Learned estimates of DFT results for known or invented materials (not calculations):

LaRh₂/SiGe(110) metal-semiconductor junction by ML-r²SCAN -> interfacial energy -0.6 J/m^2
ScAl3 on Si(111) by ML-r²SCAN -> interfacial energy 0.9 J/m^2
ScIr2 on AlGaAs2(110) by ML-r²SCAN -> interfacial energy 0.4 J/m^2
Ti₂Ga/ZnSe(001) metal-semiconductor junction by ML-r²SCAN -> interfacial energy 0.2 J/m^2